Within an ML model of an optimally tuned hybrid with spin-orbit coupling, Ra9Y2Sn6O24 (R-3) is found to have an estimated VBM–CBM gap of 5.00 eV.